These calculated values have been blurred a little, so none is exact.

Estimated intergranular segregation free energy for the Co impurity in Mo at T = 700 K (approximate r2SCAN): about -0.64 eV.
Entry for Hf in W at 900 K: approximate r2SCAN intergranular segregation free energy = about -0.52 eV.
Property: intergranular segregation free energy; system: the B impurity in Ta at T = 550 K; approximate r2SCAN value: about -3.05 eV.
Based on approximate r2SCAN, the intergranular segregation free energy for the Br impurity in Ta at T = 650 K is estimated at about -1.62 eV.
The approximate r2SCAN prediction for the intergranular segregation free energy of the Hf impurity in Au at T = 850 K is about -0.37 eV.
For S dissolved in Co (hcp) at 700 K, approximate r2SCAN gives the intergranular segregation free energy as about -0.2 eV.
The table lists the approximate r2SCAN intergranular segregation free energy for Os in Al at 650 K as -0.38 eV.
Note on the Pt impurity in Ir at T = 450 K: intergranular segregation free energy with approximate r2SCAN is about -0.3 eV.
